Machine-learning estimates, not calculations

compound	functional	remark	result
BaSnO<sub>3</sub> (110) covered by Rb<sub>2</sub>SnCl<sub>6</sub> (110)	surrogate r2SCAN+rVV10	-	work of separation per unit area 0.4 J m⁻²
TiO<sub>2</sub> (112) [I4<sub>1</sub>/amd] covered by Cr<sub>3</sub>C (011)	surrogate r2SCAN+rVV10	this method failed a lab check: work of separation	work of separation per unit area 2.4 J m⁻²
TbZn (100) covered by TiGa<sub>3</sub> (001)	surrogate r2SCAN+rVV10	-	work of separation per unit area 2.9 J m⁻²
film of Os (0001) on KCl (001)	surrogate r2SCAN+rVV10	this method failed a lab check: a work of adhesion's change between two substrates	interface separation energy 0.4 J m⁻²
LaGa<sub>2</sub> (0001) covered by As (0001)	surrogate r2SCAN+rVV10	-	work of separation per unit area 1.9 J m⁻²
film of Ga (010) on MoO<sub>2</sub> (010)	surrogate r2SCAN+rVV10	this method has passed no lab check, and failed one on pairs that react	interface separation energy 1.4 J m⁻²
film of Cd (0001) on YB-terminated YB<sub>2</sub> (11−21)	surrogate r2SCAN+rVV10	this method has passed no lab check, and failed one on pairs that react	interface separation energy 1.5 J m⁻²
Fm-3m NbC(100) on Pm-3m YZn(100)	surrogate r2SCAN+rVV10	-	work of separation per unit area 2.6 J m⁻²
P42/mnm MoO2(001) on P213 OsSi(100)	surrogate r2SCAN+rVV10	this method failed a lab check: work of separation	work of separation per unit area 3.1 J m⁻²
film of Na (110) on tungsten carbide-type TaN (10−10)	surrogate r2SCAN+rVV10	this method has passed no lab check, and failed one on pairs that react	interface separation energy 1.4 J m⁻²
MgBr<sub>2</sub> (0001) covered by InVO<sub>4</sub> (010)	surrogate r2SCAN+rVV10	-	work of separation per unit area 0.2 J m⁻²
SrS (100) covered by ScPdSb (110)	surrogate r2SCAN+rVV10	-	work of separation per unit area 0.8 J m⁻²
YCuS<sub>2</sub> (100) covered by La<sub>2</sub>BiO<sub>2</sub> (103)	surrogate r2SCAN+rVV10	this method failed a lab check: work of separation	work of separation per unit area 0.9 J m⁻²
SrTl (111) covered by ScNi<sub>2</sub> (111)	surrogate r2SCAN+rVV10	-	work of separation per unit area 2.1 J m⁻²
MoGe<sub>2</sub> (001) covered by TaP (001)	surrogate r2SCAN+rVV10	-	work of separation per unit area 5 J m⁻²
MnSb (10-10) covered by ZrN (100)	surrogate r2SCAN+rVV10	-	work of separation per unit area 1 J m⁻²
VB<sub>2</sub> (10-12) covered by NbGa<sub>3</sub> (001)	surrogate r2SCAN+rVV10	-	work of separation per unit area 3.6 J m⁻²
Sr<sub>3</sub>SiO<sub>5</sub> (101) covered by Ru (0001)	surrogate r2SCAN+rVV10	this method failed a lab check: work of separation	work of separation per unit area 1.6 J m⁻²
KN<sub>3</sub> (112) covered by Cu<sub>2</sub>HgGeS<sub>4</sub> (001)	surrogate r2SCAN+rVV10	-	work of separation per unit area 0.5 J m⁻²
Ta (100) covered by TaAs (101)	surrogate r2SCAN+rVV10	-	work of separation per unit area 4.4 J m⁻²
Fd-3m Si(100) on P4/nmm Bi2OS2(001)	surrogate r2SCAN+rVV10	-	work of separation per unit area 1.2 J m⁻²
RbLuSe<sub>2</sub> (10-14) covered by CoSi<sub>2</sub> (111)	surrogate r2SCAN+rVV10	this method failed a lab check: work of separation	work of separation per unit area 0.6 J m⁻²
Cmcm ZrSi(010) on Im-3m V(100)	surrogate r2SCAN+rVV10	-	work of separation per unit area 3.7 J m⁻²
InI (010) covered by NiB (111)	surrogate r2SCAN+rVV10	this method failed a lab check: work of separation	work of separation per unit area 0.7 J m⁻²
SnSe (100) [Pnma] covered by Mg (0001)	surrogate r2SCAN+rVV10	this method failed a lab check: work of separation	work of separation per unit area 0.5 J m⁻²
P6/mmm YSi2(10-10) on P6/mmm ScB2(10-11)	surrogate r2SCAN+rVV10	-	work of separation per unit area 2.6 J m⁻²
Na<sub>2</sub>PtO<sub>2</sub> (010) covered by V<sub>3</sub>S (110)	surrogate r2SCAN+rVV10	this method failed a lab check: work of separation	work of separation per unit area 1.7 J m⁻²
ErAs (100) covered by LaMg<sub>2</sub> (110)	surrogate r2SCAN+rVV10	-	work of separation per unit area 1.5 J m⁻²
P63/mmc NiSb(10-11) on Pca21 PtGeSe(010)	surrogate r2SCAN+rVV10	this method failed a lab check: work of separation	work of separation per unit area 1.4 J m⁻²
HoRh (110) covered by ZrW<sub>2</sub> (111)	surrogate r2SCAN+rVV10	-	work of separation per unit area 3.9 J m⁻²
NbAs (001) covered by TaB<sub>2</sub> (0001)	surrogate r2SCAN+rVV10	-	work of separation per unit area 5 J m⁻²
cubic HfO<sub>2</sub> (110) covered by As<sub>2</sub>Te<sub>3</sub> (100)	surrogate r2SCAN+rVV10	-	work of separation per unit area 0.3 J m⁻²